Machine-learning estimates, not calculations

| compound | space group | case | method | remark | result |
|---|---|---|---|---|---|
| HfO2 | Pca21 | Ta on Hf's site next to interstitial Cu | ML-estimated HSE06 | shallow levels aren't counted | (4-/5-) charge transition level below the CBM 0.27 eV |
| cubic boron nitride | - | pair made of beryllium substituting for boron and lithium substituting for boron | estimated HSE06 | shallow levels aren't counted | (1+/0) charge transition level below the CBM 5.64 eV |
| 4H-SiC | P63mc | B on Si's site next to Bi on Si's site | ML-predicted HSE06 | shallow levels aren't counted | (0/2-) charge transition level below the CBM 0.34 eV |
| wurtzite beryllium monoxide | P6_3mc | pair made of phosphorus substituting for oxygen and sulfur substituting for oxygen | ML-HSE06 | shallow levels aren't counted | (2+/1+) charge transition level below the CBM 7.83 eV |
| wurtzite zinc monoxide | P6_3mc | pair made of aluminum substituting for zinc and arsenic substituting for zinc | estimated HSE06 | shallow levels aren't counted | (4+/3+) charge transition level below the CBM 1.76 eV |
| β-trisilicon tetranitride | P6_3/m | pair made of sulfur substituting for nitrogen and a hydrogen interstitial defect | ML-HSE06 | shallow levels aren't counted | (0/2-) charge transition level below the CBM 0.58 eV |
| diamond (carbon) | - | pair made of a nitrogen substitutional and a nickel interstitial defect | estimated HSE06 | shallow levels aren't counted | (1-/2-) charge transition level below the CBM 0.02 eV |
| wurtzite GaN | P63mc | C on Ga's site next to interstitial Cu | surrogate HSE06 | shallow levels aren't counted | (3+/2+) charge transition level below the CBM 2.98 eV |
| corundum (aluminum(III) oxide) | - | pair made of lithium substituting for aluminum and an aluminum vacancy | surrogate HSE06 | shallow levels aren't counted | (4-/5-) charge transition level below the CBM 5.15 eV |
| beta-Ga2O3 | C2/m | Si on O's site next to interstitial N | ML-HSE06 | shallow levels aren't counted | (0/1-) charge transition level below the CBM 0.94 eV |
| hafnium(IV) silicate | I4_1/amd | pair made of scandium substituting for silicon and a fluorine interstitial defect | ML-estimated HSE06 | shallow levels aren't counted | (0/1-) charge transition level below the CBM 5.77 eV |
| diamond cubic elemental silicon | - | pair made of a fluorine interstitial defect and a manganese interstitial defect | estimated HSE06 | shallow levels aren't counted | (1+/0) charge transition level below the CBM 0.53 eV |
| hexagonal lanthanum sesquioxide | - | pair made of carbon substituting for oxygen and selenium substituting for oxygen | ML-HSE06 | shallow levels aren't counted | (2+/0) charge transition level below the CBM 2.26 eV |
| indium gallium zinc oxide | P2/m | pair made of calcium substituting for gallium and strontium substituting for gallium, alloy with ordered site occupancy | ML-estimated HSE06 | shallow levels aren't counted | (1-/2-) charge transition level below the CBM 1.76 eV |
| zinc-blende gallium monophosphide | F-43m | pair made of silver substituting for gallium and zinc substituting for gallium | estimated HSE06 | shallow levels aren't counted | (1-/2-) charge transition level below the CBM 1.64 eV |
| baddeleyite (zirconium(IV) oxide) | - | pair made of calcium substituting for zirconium and tungsten substituting for zirconium | surrogate HSE06 | shallow levels aren't counted | (1-/2-) charge transition level below the CBM 1.24 eV |